Machine-learning estimates for known or invented materials (not calculations)

| Formula | Functional | Remark | Electron barrier [eV] |
|---|---|---|---|
| P3̄m1 Sb₂Te(0001)/P3̄m1 BaMg₂Sb₂(0001) Schottky contact | ML-r²SCAN+rVV10 with HSE06 band edges | this method failed a lab check | 1.0 |
| Fm-3m LaSb(100) on Pnma LaRhO3(001) | ML-r²SCAN+rVV10 with HSE06 band edges | this method failed a lab check | 0.8 |
| C2/m NbAs2(001) on R-3 La4Ti3O12(0001) | ML-r²SCAN+rVV10 with HSE06 band edges | this method failed a lab check | 0.4 |
| Fm-3m HoAs(100) on P-3m1 CaZn2As2(10-11) | ML-r²SCAN+rVV10 with HSE06 band edges | this method failed a lab check; 4f levels left out | 1.1 |
| Pm3̄m SmRh(110)/I23 Bi₁₂GeO₂₀(110) Schottky contact | ML-r²SCAN+rVV10 with HSE06 band edges | this method failed a lab check; 4f levels left out | 0.8 |
| Fm-3m TiN(100) on Fm-3m GeTe(111) | ML-r²SCAN+rVV10 with HSE06 band edges | this method failed a lab check | 0.0 |
| P6₃/mmc Re(0001)/R3̄m AgScO₂(011̄2) Schottky contact | ML-r²SCAN+rVV10 with HSE06 band edges | this method failed a lab check | 1.2 |
| Fm-3m Al(110) on Cmcm KAgO2(010) | ML-r²SCAN+rVV10 with HSE06 band edges | this method failed a lab check | 0.6 |
| Fd3̄m ZrMo₂(110)/Pm3̄m RbAu(110) Schottky contact | ML-r²SCAN+rVV10 with HSE06 band edges | this method failed a lab check | -0.2 |
| Pm3̄m ZrIr₃(100)/P3̄m1 PtS₂(0001) Schottky contact | ML-r²SCAN+rVV10 with HSE06 band edges | this method failed a lab check | 0.6 |
| P4₁32 Ta₃Al₂C(100)/F4̄3m CuI(110) Schottky contact | ML-r²SCAN+rVV10 with HSE06 band edges | this method failed a lab check | 1.5 |
| P4/mmm SrNb₄O₆(001)/R3m BaTiO₃(112̄0) Schottky contact | ML-r²SCAN+rVV10 with HSE06 band edges | this method failed a lab check | 0.2 |
| Fm-3m ThN(110) on P63mc ZnS(10-10) [4H polytype] | ML-r²SCAN+rVV10 with HSE06 band edges | this method failed a lab check | 0.8 |
| P6₃/mmc TaS₂(0001)/C2/m Y₂Si₂O₇(110) Schottky contact | ML-r²SCAN+rVV10 with HSE06 band edges | this method failed a lab check | 4.8 |
| I4/mmm HfH₂(101)/I4̄2d MgSiAs₂(101) Schottky contact | ML-r²SCAN+rVV10 with HSE06 band edges | this method failed a lab check | 0.7 |
| Im3̄m W(110)/Pna2₁ CdP₂(100) Schottky contact | ML-r²SCAN+rVV10 with HSE06 band edges | this method failed a lab check | 0.9 |
| Im3̄m Nb(100)/Pnma CuSbS₂(001) Schottky contact | ML-r²SCAN+rVV10 with HSE06 band edges | this method failed a lab check | 0.7 |
| Fm-3m LuS(100) on Fm-3m CaO(100) | ML-r²SCAN+rVV10 with HSE06 band edges | this method failed a lab check | 0.8 |
| I4/mcm Ta₂B(001)/Fm3̄m CaSe(100) Schottky contact | ML-r²SCAN+rVV10 with HSE06 band edges | this method failed a lab check | 0.2 |
| Pm-3m CoAl(110) on Amm2 BaTiO3(100) | ML-r²SCAN+rVV10 with HSE06 band edges | this method failed a lab check | 0.3 |
| Pnma CoB(210)/Fd3̄m La₂Hf₂O₇(110) Schottky contact | ML-r²SCAN+rVV10 with HSE06 band edges | this method failed a lab check | 2.6 |
| Fm3̄m Th(100)/Pnma GeS(001) Schottky contact, lattice match 3 | ML-r²SCAN+rVV10 with HSE06 band edges | this method failed a lab check | 0.9 |
| P6₃/mmc Zr(101̄0)/F4̄3m TiPtSn(110) Schottky contact | ML-r²SCAN+rVV10 with HSE06 band edges | this method failed a lab check | 0.7 |
| Pnma Co₂Si(001)/P3̄m1 Hf₂N₂S(0001) Schottky contact | ML-r²SCAN+rVV10 with HSE06 band edges | this method failed a lab check | 0.2 |
| P3̄m1 Sb₂Te(0001)/R3̄ NaBiO₃(0001) Schottky contact | ML-r²SCAN+rVV10 with HSE06 band edges | this method failed a lab check | -0.2 |
| Pm3̄m TiRe(100)/P4̄m2 InGaP₂(112) [zincblende (110)] Schottky contact | ML-r²SCAN+rVV10 with HSE06 band edges | this method failed a lab check | 0.9 |
| Fd3̄m LaRu₂(110)/Pnma Mg₂SiO₄(010) Schottky contact | ML-r²SCAN+rVV10 with HSE06 band edges | this method failed a lab check | 2.2 |
| P-6m2 WC(10-10) on Fdd2 Ba3P4(010) | ML-r²SCAN+rVV10 with HSE06 band edges | this method failed a lab check | 0.6 |
| P6̄2m Pt₂Ge(101̄0)/Fm3̄m GeTe(100) Schottky contact | ML-r²SCAN+rVV10 with HSE06 band edges | this method failed a lab check | 0.5 |
| P6₃/mmc Be(0001)/Pnma LaYO₃(100) Schottky contact | ML-r²SCAN+rVV10 with HSE06 band edges | this method failed a lab check | 2.4 |
| P2₁/c MoO₂(101̄)/P6₃/mmc MoS₂(0001) Schottky contact | ML-r²SCAN+rVV10 with HSE06 band edges | this method failed a lab check | 1.0 |
| Fm3̄m TiN(100)/Cmc2₁ Ag₅SbS₄(110) Schottky contact | ML-r²SCAN+rVV10 with HSE06 band edges | this method failed a lab check | 0.1 |